Machine-learning estimates, not calculations

zinc telluride (ZnTe), nitrogen interstitial migration, +1 charge state; ML-predicted r2SCAN meta-GGA; migration barrier 0.76 eV
monoclinic ordered Hf₀.₅Zr₀.₅O₂ [Pc], complex of lutetium replacing hafnium and strontium replacing zirconium, ordered alloy; surrogate HSE06 hybrid DFT; complex binding energy (positive means attraction) for Lu_Hf⁻ + Sr_Zr⁺ → (Lu_Hf–Sr_Zr)⁰ 0.43 eV
4H-carborundum, complex of boron replacing silicon and oxygen replacing silicon; estimated HSE06 hybrid DFT; complex binding energy (positive means attraction) for B_Si⁻ + O_Si⁰ → (B_Si–O_Si)⁻ 0.41 eV
bixbyite In2O3 [Ia-3], In on O's site next to Sn on In's site; ML-estimated HSE06 hybrid DFT (remark: shallow levels aren't counted); (2+/+) thermodynamic transition level above the valence band edge 1.7 eV